AcSc3Pa2Te2Se4 (space group Pmm2) by ML-DFT-r2SCAN → optical dielectric constant (imaginary part, 633 nm) 7
cubic Mg$_2$Ge (magnesium germanide) (space group Fm$\bar{3}$m) by ML-DFT-r2SCAN → bulk modulus 55 GPa